ML-hybrid DFT (HSE06) predicts that a phosphorus vacancy defect in PSbSe [P2$_{1}$3, no. 198] (remark: further charges may be stable) has a (0/+1) level relative to the valence band maximum of 0.5 eV.
ML-hybrid DFT (HSE06) gives an oxygen-on-bromine antisite in Li$_{2}$(LaO$_{3}$)Br [P321, no. 150] (remark: further charges may be stable) a (0/+1) level relative to the valence band maximum of 0.9 eV.
ML-r²SCAN with HSE06 band edges predicts that an arsenic vacancy defect in Al$_{6}$As$_{4}$O$_{15}$ [P$\bar{1}$, no. 2] (remark: further charges may be stable) has a (0/+1) level relative to the valence band maximum of 1.2 eV.
ML-hybrid DFT (HSE06) predicts that an yttrium substitutional on germanium in MgGeO$_{3}$ [Cmcm, no. 63] (remark: further charges may be stable) has a (0/+1) level relative to the valence band maximum of 0.4 eV.
ML-hybrid DFT (HSE06) predicts that a native selenium interstitial in Ca$_{3}$SeTe$_{2}$ [P$\bar{3}$m1, no. 164] (remark: further charges may be stable) has a (0/+1) level relative to the valence band maximum of 0.1 eV.
ML-hybrid DFT (HSE06) gives a vanadium vacancy defect in V$_{2}$CuNiP$_{2}$O$_{12}$ [C2, no. 5] (remark: further charges may be stable) a (0/+1) level relative to the valence band maximum of 0.7 eV.
ML-r²SCAN+rVV10 with HSE06 band edges gives a nickel substitutional on zinc in CdZn$_{3}$Se$_{4}$ [P$\bar{4}$m2, no. 115] (remark: further charges may be stable) a (0/+1) level relative to the valence band maximum of 0.2 eV.
ML-r²SCAN with HSE06 band edges gives a hydrogen substitutional on oxygen in orthorhombic Sc$_{2}$W$_{3}$O$_{12}$ (remark: further charges may be stable) a (0/+1) level relative to the valence band maximum of 4.3 eV.
ML-DD-RSH-CAM gives a carbon substitutional on oxygen in Rb$_{6}$Ge$_{2}$O$_{7}$ [P2$_{1}$/c, no. 14] (remark: further charges may be stable) a (0/+1) level relative to the valence band maximum of 4.1 eV.
ML-hybrid DFT (HSE06) gives Co on La's site in La2Ag2O2TeSe [P4mm] (remark: further charges may be stable) a (0/+1) level relative to the valence band maximum of 0.0 eV.
ML-DD-RSH-CAM predicts that a bromine substitutional on oxygen in Mg$_{4}$Zn$_{2}$As$_{6}$O$_{21}$ [R3m, no. 160] (remark: further charges may be stable) has a (0/+1) level relative to the valence band maximum of 5.5 eV.
ML-DD-RSH-CAM predicts that a promethium substitutional on lithium in alpha-LiAlSi$_{2}$O$_{6}$ (remark: further charges may be stable; 4f levels left out) has a (0/+1) level relative to the valence band maximum of 7.8 eV.
ML-hybrid DFT (HSE06) predicts that an oxygen-on-sulfur antisite in TlY(SO$_{4}$)$_{2}$ [P$\bar{3}$m1, no. 164] (remark: further charges may be stable) has a (0/+1) level relative to the valence band maximum of 1.9 eV.
ML-DD-RSH-CAM predicts that a gallium-on-strontium antisite in Sr$_{3}$GaN$_{3}$ [P6$_{3}$/m, no. 176] (remark: further charges may be stable) has a (0/+1) level relative to the valence band maximum of 1.8 eV.
ML-DD-RSH-CAM gives a zirconium substitutional on bismuth in CsSnBi [Cmc2$_{1}$, no. 36] (remark: further charges may be stable) a (0/+1) level relative to the valence band maximum of 0.3 eV.
ML-r²SCAN with HSE06 band edges predicts that C vacancy in LiB13C2 [Imma] (remark: further charges may be stable) has a (0/+1) level relative to the valence band maximum of 0.6 eV.
ML-hybrid DFT (HSE06) gives a cobalt substitutional on tantalum in Ta$_{9}$VO$_{25}$ [I$\bar{4}$, no. 82] (remark: further charges may be stable) a (0/+1) level relative to the valence band maximum of 0.4 eV.
ML-hybrid DFT (HSE06) gives an arsenic substitutional on nitrogen in Si$_{3}$N$_{4}$ [Fd$\bar{3}$m, no. 227] (remark: further charges may be stable) a (0/+1) level relative to the valence band maximum of 1.7 eV.
ML-r²SCAN with HSE06 band edges gives an antimony substitutional on indium in CuInZrSe$_{3}$ [Cmcm, no. 63] (remark: further charges may be stable) a (0/+1) level relative to the valence band maximum of 0.7 eV.
ML-hybrid DFT (HSE06) gives an yttrium substitutional on zinc in Cd$_{2}$ZnTe$_{3}$ [Cc, no. 9] (remark: further charges may be stable) a (0/+1) level relative to the valence band maximum of 1.7 eV.
ML-DD-RSH-CAM predicts that Sr on K's site in K8Sb2Se [Immm] (remark: further charges may be stable) has a (0/+1) level relative to the valence band maximum of 1.8 eV.
ML-r²SCAN with HSE06 band edges predicts that Cl on O's site in PdSeO4 [C2/c] (remark: further charges may be stable) has a (0/+1) level relative to the valence band maximum of 0.7 eV.
ML-hybrid DFT (HSE06) gives a selenium-on-magnesium antisite in Mg$_{3}$Mn$_{6}$Be$_{2}$ZnSe$_{12}$ [P2$_{1}$, no. 4] (remark: further charges may be stable) a (0/+1) level relative to the valence band maximum of 0.6 eV.
ML-hybrid DFT (HSE06) gives a nitrogen vacancy defect in SrCa$_{2}$N$_{2}$ [P$\bar{3}$m1, no. 164] (remark: further charges may be stable) a (0/+1) level relative to the valence band maximum of 2.5 eV.